C₁₃H₈CuN₇O in P2₁/m by ML-r2SCAN+rVV10 => energy distance from the lowest conduction band to the next 0.0 eV
Gd4TeO5 in I4/m by ML-r2SCAN => energy distance from the lowest conduction band to the next 0.3 eV
SrTiAs₂O₈ in Cc by ML-r2SCAN => energy distance from the lowest conduction band to the next 0.1 eV
WYBaKO₆ in P4/nmm by ML-r2SCAN => energy distance from the lowest conduction band to the next 0.0 eV
lithium hydrogen fluoride in Pnnm by ML-r2SCAN => energy distance from the lowest conduction band to the next 2.3 eV
Ti2N2S in P-3m1 by ML-r2SCAN => energy distance from the lowest conduction band to the next 1.4 eV
Cs2Se3 in Cmc21 by ML-r2SCAN+rVV10 => energy distance from the lowest conduction band to the next 0.7 eV
actinium niobium tungsten oxide Ac₇Nb₃W₄O₃₀ in P1̄ by ML-r2SCAN => energy distance from the lowest conduction band to the next 0.0 eV
MgCdS2 in I41/amd by ML-r2SCAN => energy distance from the lowest conduction band to the next 0.9 eV
Rb2CeBr6 in R-3 by ML-r2SCAN+rVV10 => energy distance from the lowest conduction band to the next 0.1 eV
sodium calcium uranium sulfide Na₂Ca₂US₆ in C2/m by ML-r2SCAN+rVV10 => energy distance from the lowest conduction band to the next 0.2 eV
dithallium tritelluride in Cmcm by ML-r2SCAN+rVV10 => energy distance from the lowest conduction band to the next 0.2 eV
Zr-Co-Ni-Mo compound Zr₂CoNi₂Mo in Pmn2₁ by ML-r2SCAN => energy distance from the lowest conduction band to the next 0.1 eV
CuInBi2O8 in C2/c by ML-r2SCAN => energy distance from the lowest conduction band to the next 0.6 eV
Sr₄MgZr₄N₈F₂ in P2₁/c by ML-r2SCAN => energy distance from the lowest conduction band to the next 0.1 eV
Rb₃AlH₂Ta₂O₉ in C2/m by ML-r2SCAN => energy distance from the lowest conduction band to the next 0.2 eV
barium niobium oxide Ba₂Nb₂O₇ in Fd3̄m by ML-r2SCAN => energy distance from the lowest conduction band to the next 0.0 eV
lanthanum osmium bromide La₆OsBr₁₀ in P1̄ by ML-r2SCAN+rVV10 => energy distance from the lowest conduction band to the next 0.2 eV
LiTiS₅P in Pnma by ML-r2SCAN => energy distance from the lowest conduction band to the next 0.0 eV
ScAlAs₂O₈ in P1̄ by ML-r2SCAN => energy distance from the lowest conduction band to the next 1.1 eV
Ca₃Ba₅Ge₂Te₆Se₄ in P3m1 by ML-r2SCAN+rVV10 => energy distance from the lowest conduction band to the next 0.4 eV
NaS3 in P21/c by ML-r2SCAN => energy distance from the lowest conduction band to the next 0.0 eV
rubidium lanthanum tungstate in C2/m by ML-r2SCAN => energy distance from the lowest conduction band to the next 0.1 eV
PbSiP₂O₈ in C2/c by ML-r2SCAN => energy distance from the lowest conduction band to the next 0.3 eV